1. cubic SnCs in P-43n, evaluated at temperature T = 300 K: ML-r2SCAN meta-GGA frequency below which heat is carried (50%) 17.0 cm-1
2. cubic GaCoMo in F-43m, evaluated at temperature T = 300 K: ML-r2SCAN meta-GGA frequency below which heat is carried (50%) 114 cm-1